Estimates for ideal, clean interfaces

NbIr(101)/titanium(0001) interface; ML-r2SCAN+rVV10; work of separation per unit area: 4.9 J m⁻²
nickel arsenide (10-10)/HfMo2(100) interface; ML-r2SCAN+rVV10; work of separation per unit area: 3.9 J m⁻²
tantalum nitride (11-20) (P-6m2)/Ce2N2Se(01-11) interface; ML-r2SCAN+rVV10 (remark: this method failed a lab check: work of separation); work of separation per unit area: 2.2 J m⁻²
P-6m2 WC(10-10) on Pa-3 PtP2(100); ML-r2SCAN+rVV10 (remark: this method failed a lab check: work of separation); work of separation per unit area: 3.2 J m⁻²
Sr3GeO(100)/thallium hexachloroplatinate (110) interface; ML-r2SCAN+rVV10; work of separation per unit area: 2 J m⁻²
hexagonal niobium nitride (10-12)/silver(111) interface; ML-r2SCAN+rVV10; work of separation per unit area: 2.6 J m⁻²
Nb(110) on SiO2(111) (α-cristobalite structure); ML-r2SCAN+rVV10 (remark: this method failed a lab check: a work of adhesion's change between two substrates); interface separation energy: 1.5 J m⁻²
PaIr3(100)/uranium trioxide (110) interface; ML-r2SCAN+rVV10 (remark: this method failed a lab check: work of separation); work of separation per unit area: 2.7 J m⁻²
silicon disulfide (010)/CZTS(100) interface; ML-r2SCAN+rVV10; work of separation per unit area: 0.2 J m⁻²
Pm-3m TbMg(100) on Pnma ZrPtGe(001); ML-r2SCAN+rVV10; work of separation per unit area: 3.2 J m⁻²
P63/mmc Mg(10-10) on I41/amd Mg2NF(100); ML-r2SCAN+rVV10 (remark: this method failed a lab check: work of separation); work of separation per unit area: 0.9 J m⁻²
zirconium monosulfide (001)/BST50(110) [perovskite (100)] interface; ML-r2SCAN+rVV10 (remark: this method failed a lab check: work of separation); work of separation per unit area: 0.8 J m⁻²